LCO (space group R-3m)
functional: ML-r2SCAN+U
remark: without LO-TO splitting
highest-frequency Γ mode without LO–TO splitting: 621 cm⁻¹

LiSi2O3N (space group Pc)
functional: ML-r2SCAN0
remark: without LO-TO splitting
highest-frequency Γ mode without LO–TO splitting: 1188 cm⁻¹

LuB2O4F (space group Pbca)
functional: ML-r²SCAN
remark: without LO-TO splitting
highest-frequency Γ mode without LO–TO splitting: 1539 cm⁻¹

La2SnI2 (space group R-3m)
functional: ML-r2SCAN+rVV10
remark: without LO-TO splitting
highest-frequency Γ mode without LO–TO splitting: 162 cm⁻¹

Pb2MnOsO6 (space group P-1)
functional: ML-r2SCAN+U
remark: without LO-TO splitting
highest-frequency Γ mode without LO–TO splitting: 726 cm⁻¹

C17H15ClO (space group P-1)
functional: ML-PBEsol+U
remark: without LO-TO splitting
highest-frequency Γ mode without LO–TO splitting: 3025 cm⁻¹

HfMg6Te2Se4 (space group Aea2)
functional: ML-r²SCAN
remark: without LO-TO splitting
highest-frequency Γ mode without LO–TO splitting: 322 cm⁻¹

B5P3S3 (space group Pmm2)
functional: ML-r²SCAN
remark: without LO-TO splitting
highest-frequency Γ mode without LO–TO splitting: 863 cm⁻¹

Mg4IrO6 (space group R-3c)
functional: ML-PBEsol+U
remark: without LO-TO splitting
highest-frequency Γ mode without LO–TO splitting: 676 cm⁻¹

ZrMoO5 (space group P212121)
functional: ML-r²SCAN
remark: without LO-TO splitting
highest-frequency Γ mode without LO–TO splitting: 997 cm⁻¹

BaSrY2HgO6 (space group C2/m)
functional: ML-r²SCAN
remark: without LO-TO splitting
highest-frequency Γ mode without LO–TO splitting: 592 cm⁻¹

Na6Sr3(BO3)4 (space group R3c)
functional: ML-r²SCAN
remark: without LO-TO splitting
highest-frequency Γ mode without LO–TO splitting: 1284 cm⁻¹

MoTeO6 (space group R-3)
functional: ML-HSE
remark: without LO-TO splitting
highest-frequency Γ mode without LO–TO splitting: 970 cm⁻¹

CaLa2ZnO5 (space group I4/mcm)
functional: ML-HSE
remark: without LO-TO splitting
highest-frequency Γ mode without LO–TO splitting: 645 cm⁻¹

Sc4GaS3 (space group C2/m)
functional: ML-r²SCAN
remark: without LO-TO splitting
highest-frequency Γ mode without LO–TO splitting: 333 cm⁻¹

Y17Gd15O48 (space group P-1)
functional: ML-r²SCAN
remark: without LO-TO splitting
highest-frequency Γ mode without LO–TO splitting: 610 cm⁻¹